Estimated by a model fitted to DFT

Nb substituting for Hf and F occupying one O site on neighbouring sites in polar orthorhombic HfO2 was studied in surrogate HSE06, where its binding energy (positive if they attract) (between neutral defects) equals 1.42 eV.

An extra H atom between lattice sites next to Be at a site normally held by Al in α-Al2O3 was studied in ML-predicted HSE06, where its binding energy with pair and constituents neutral equals 6.12 eV.

The Zr-on-Ga substitution next to Mo substituting for Ga in α-GaN was studied in ML-HSE06, where its association energy for Mo_Ga(0) + Zr_Ga(+1) → Mo_Ga–Zr_Ga(+1) equals 0.27 eV.